Approximate values from a learned model for known or invented materials (not simulated directly)

Within ML-r2SCAN+U and HSE06, F27Li9Mn (space group I-42m) is found to have a maximum polar LO phonon wavenumber of 728 cm⁻¹. Within ML-DFT-PBEsol, CuMgP (space group Imma) is found to have a ρ_calc of 4.26 g cm⁻³. LiMnSi2O6 (space group P-1) was studied in ML-r2SCAN+U, where its bulk modulus −V(∂P/∂V) equals 101 GPa. Within ML-DFT (r2SCAN), a neutral Ni vacancy defect in HfNiPt5 (space group P4/mmm) (Ni-rich) is found to have a ΔM_net of 0.29 μB. Within ML-r2SCAN with spin–orbit coupling, C8H17Cl4Ge3O4Sn (space group Ima2) is found to have a spin splitting of the conduction band of 0.2 meV. Fe2NiZnN (space group P4/mmm) was studied in ML-DFT (r2SCAN), where its maximum ρλ over the transport axes equals 22.4 ×10⁻¹⁶ Ω m². Ba2Cl2CuO2 (space group I4/mmm) was studied in ML-r2SCAN+rVV10, where its lower limit of lattice thermal conductivity equals 0.707 W m⁻¹ K⁻¹. triiron aluminide (space group Cmmm) was studied in ML-DFT (r2SCAN), where its maximum ρλ over the transport axes equals 13.3 ×10⁻¹⁶ Ω m². AgTiAl (space group I4mm) was studied in ML-DFT (r2SCAN), where its CIELAB lightness equals 78.1. In7Sb8Sc (space group F-43m) was studied in ML-r2SCAN+rVV10 and r2SCAN, where its valence-band Fröhlich constant equals 0.164. Within ML-DFT (r2SCAN), MnTiO4Zn2 (space group P4/mmm) is found to have an elastic modulus c44 of 54.1 GPa. Within ML-DFT (r2SCAN), Nb2NiOs2Ti (space group R3m) is found to have a D(E_F) of 0.407 per eV per atom. AsBiHg (space group Cmcm) was studied in ML-DFT (r2SCAN), where its ρ_0 × λ equals 16.0 ×10⁻¹⁶ Ω m². Within ML-r2SCAN with HSE06 band edges, an O dopant on a N site in Ba3Ca2N6Si2 (space group C2/c) (in the growth that favours it most) (remark: further charges may be stable) is found to have an E_form at the VBM (q = -1) of 4.21 eV. Within ML-DFT (r2SCAN), Fe2Mg20Rh3Sn5 (space group P-1) is found to have a resistivity–mean free path product along the best axis of 31.2 ×10⁻¹⁶ Ω m². Within ML-r2SCAN+rVV10 and r2SCAN, SrMg2P2 (space group P-3m1) is found to have an IR intensity of the most intense mode of 1406 km/mol. Within ML-DFT (r2SCAN), Cu4MnTh (space group F-43m) is found to have an average speed of sound of 2.38 km s⁻¹. O8PtSrV2 (space group C2/m) was studied in ML-DFT (r2SCAN), where its SOC-corrected cohesive energy equals 5.49 eV atom⁻¹. A neutral O vacancy defect in Ca2O12V3 (space group Pbcn) was studied in ML-DFT (r2SCAN), where its vacancy-induced change in total magnetic moment equals -0.127 μB. Within ML-DFT (r2SCAN), GeMn3Th2 (space group C2/m) is found to have a r.m.s. Fermi speed of 1.81 ×10⁵ m/s. Within ML-DFT (r2SCAN), Ag2NbSi4Zr (space group P4mm) is found to have a r.m.s. Fermi speed of 5.47 ×10⁵ m/s. Within ML-DFT (r2SCAN), NiSbTb (space group F-43m) (at 300 K) is found to have a lattice contribution to the thermal conductivity of 8.8 W m⁻¹ K⁻¹. Within ML-hybrid DFT (HSE06), a Si dopant on a B site in boron nitride (space group P6_3/mmc) (remark: further charges may be stable) is found to have a charge-state transition level (0/+1) under the CBM of 2.43 eV. Within ML-r2SCAN+rVV10, CuPd(110) on a magnesium titanate (0001) substrate (remark: this method failed a lab check) is found to have an equilibrium contact angle of 119 degrees. Within ML-r2SCAN+rVV10, Ag2P2S6Sc (space group C2/c) (at 300 K) is found to have a heat-capacity-weighted mean anharmonic linewidth relative to frequency (%) of 5.15. Within ML-r2SCAN+U, CrLa2O6Pt (space group P4) is found to have an energy advantage of parallel spin alignment over the best alternative arrangement of -4 meV per magnetic atom. CHfO8PbTh3 (space group P-1) was studied in ML-r2SCAN0, where its predicted lowest direct bandgap equals 4.09 eV. Within ML-r2SCAN+rVV10, Cl6RbSnY (space group P312) is found to have an electron effective mass along the c axis of 3.0 mₑ. Within ML-DFT (r2SCAN), Dy2PdSn (space group P21/m) is found to have a maximum Drude plasma frequency of 2.33 eV. A neutral O vacancy in Ti3O5 (space group P-1) (O-rich) was studied in ML-r2SCAN+U, where its ΔM_net equals 0.08 μB. Within ML-r2SCAN+U, BiCa2InO6 (space group P1) (at 300 K) is found to have a volumetric heat capacity at constant volume of 2.50 MJ/(m³ K). DyCoC2 (space group Cc) was studied in ML-DFT (r2SCAN), where its transverse sound velocity equals 3.40 km s⁻¹.